According to ML-r2SCAN+rVV10 and HSE06, CuF2H4O4PbSr (P4mm, #99) has a static relative permittivity of 13.
According to ML-r2SCAN+U, with PBEsol's ε∞, CoAl2O4 (P3m1) has a static relative permittivity of 10.
According to ML-r2SCAN and r2SCAN+rVV10, GeS4Sn2 (P21/m, #11) has a static relative permittivity of 34.
According to ML-r2SCAN+U and HSE06, CCaF2O3Pd (P63, #173) has a static relative permittivity of 7.
According to ML-r2SCAN meta-GGA, La4RuSi5O18 (Pnma) has a static relative permittivity of 11.
According to ML-r2SCAN and r2SCAN+rVV10, CaOSb2Sr3 (I4mm, #107) has a static relative permittivity of 17.
At the ML-r2SCAN meta-GGA level, Cs2LiGaF6 (P-3m1) shows a static relative permittivity of 7.
According to ML-r2SCAN+U, with HSE06's ε∞, Y3O3Te (R-3) has a static relative permittivity of 16.
According to ML-r2SCAN+U and HSE06, Ni3O25Pt2Te10 (P1, #1) has a static relative permittivity of 14.
According to ML-PBEsol+U, V2AgRuO8 (Amm2) has a static relative permittivity of 32.
According to ML-r2SCAN meta-GGA, Ba7NbP9Si2 (P21/m, #11) has a static relative permittivity of 18.
According to ML-r2SCAN and r2SCAN+rVV10, TlDyTe2 (Fmmm) has a static relative permittivity of 22.
At the ML-r2SCAN and r2SCAN+rVV10 level, AuInMgS17Te6 (P3m1, #156) shows a static relative permittivity of 27.
According to ML-r2SCAN and r2SCAN+rVV10, MgO7P2Sn (P-1, #2) has a static relative permittivity of 11.
At the ML-r2SCAN meta-GGA level, RbV3Mo2BrO12 (Cmc21) shows a static relative permittivity of 11.
At the ML-r2SCAN meta-GGA level, neodymium orthoantimonate (P21/c, #14) shows a static relative permittivity of 15.
According to ML-r2SCAN and HSE06, In2O5Si (C2/m, #12) has a static relative permittivity of 10.
At the ML-PBEsol+U level, Ga2LaO6Y (P4/mmm, #123) shows a static relative permittivity of 55.
At the ML-r2SCAN meta-GGA level, BiGaS2 (R3m, #160) shows a static relative permittivity of 33.
At the ML-HSE06 hybrid DFT level, BaF2O3Sr (Pmn21, #31) shows a static relative permittivity of 9.
At the ML-HSE06 hybrid DFT level, F2O3SrW (Pmn21, #31) shows a static relative permittivity of 14.
At the ML-r2SCAN meta-GGA level, AlCuO8S2 (C2/m, #12) shows a static relative permittivity of 6.4.
At the ML-r2SCAN0 level, barium orthovanadate (Cmce, #64) shows a static relative permittivity of 14.
According to ML-r2SCAN and r2SCAN+rVV10, P4Si3 (P-43m, #215) has a static relative permittivity of 13.